Neural-network predictions for possibly hypothetical materials (not simulated directly):

Formula, Symmetry, Method, Remark, Result
La2PdAu3Si4, P-4m2, ML-r²SCAN, -, B0 121 GPa
amorphous Zr66Ba31C3 oxide, -, ML-r²SCAN+rVV10, a learned potential made the glass, density 5.27 g/cm3
double-layer Ag2WSe4, -, ML-r²SCAN+rVV10, this method failed a lab check, work of separation 0.275 J m⁻²
GaGeH3CO3, P-1, ML-r²SCAN, -, ion-clamped dielectric constant 2.82